Machine-learning estimates, not calculations

Formula	Symmetry	Case	Functional	Remark	Result
3C-SiC	F-43m	Ga on Si's site next to interstitial Cu	ML-estimated HSE	-	binding energy (positive if they attract) (Ga_Si(-1) + Cu_i(+1) → Ga_Si–Cu_i(0)) 0.79 eV
θ-aluminum(III) oxide	-	vacancy-mediated Li diffusion on the Al sublattice, charge state -5	surrogate HSE	-	migration barrier 2.16 eV
monoclinic hafnium(IV) oxide	-	diffusion of interstitial N, charge state +1	ML-predicted r²SCAN	-	migration barrier 2.25 eV
gallium mononitride (GaN)	-	Mo-O pair (Mo_{Ga}–Oᵢ)	ML-estimated HSE	shallow levels aren't counted	transition level above valence band (+1/0) 1.98 eV
β-Ga2O3	C2/m	interstitial K next to interstitial K	ML-predicted HSE	-	binding energy (positive if they attract) (Fermi level at the host's own trapped hole's level) -0.24 eV